* monoclinic LiAlSnGe6S13 (C2/m, #12): ML-r2SCAN (remark: without LO-TO splitting) top optical phonon 427 cm-1
* Pt5AuSn4 (Immm): ML-r2SCAN plasma frequency 5.37 eV
* Y3Si5/β-Ga2O3 (-201): ML-r2SCAN with HSE06 band edges (remark: this method failed a lab check) electron barrier -0.30 eV
* Si32.2Ca4O54.9N8.9 glass: ML-r2SCAN+rVV10 (remark: a learned potential made the glass) formation energy -2.70 eV/atom
* monoclinic ordered SiSe0.5S1.5 (Cm, #8), hydrogen interstitial defect (H_i), Δμ at the growth limit of lowest defect ΔH_f: ML-r2SCAN+rVV10 with HSE06 band edges (remark: further charges may be stable) formation energy with Fermi level in mid gap 1.96 eV
* Sc3Ni5 (Pmm2): ML-r2SCAN energy of formation -0.40 eV/atom
* orthorhombic SmCaGa (Pnma, #62), (001) surface plane: ML-r2SCAN surface energy 0.94 J/m2
* rhombohedral HfV(AsO4)3 (R-3, #148), (01-12) surface plane: ML-r2SCAN ionization energy 8.49 eV
* Ge-Y-Ta-O glass (cation ratio Ge:Y:Ta = 51:39:10): ML-HSE06 (remark: a learned potential made the glass) predicted gap with tail states 4.90 eV
* Li2Sn4B9N9Se8 (P3m1): ML-r2SCAN+rVV10 predicted band gap 0.24 eV
* orthorhombic BPH4 (Amm2, #38), (010) surface plane: ML-r2SCAN+rVV10 ionization energy 6.61 eV
* Pm-3m CoAl(110) on P-4m2 InGaP2(100) [zincblende (110)]: ML-r2SCAN+rVV10 with HSE06 band edges (remark: this method failed a lab check) electron barrier 0.51 eV
* orthorhombic Y2Pd5Pt (Pbam, #55): ML-r2SCAN plasma frequency 4.27 eV
* Sc3Mg2 (Cmcm): ML-r2SCAN+rVV10 energy of formation -0.01 eV/atom
* C11H9Cl2NO2 (P-1): ML-r2SCAN shear modulus 5.2 GPa
* trigonal Au4C (P-3m1, #164): ML-r2SCAN predicted band gap 0.00 eV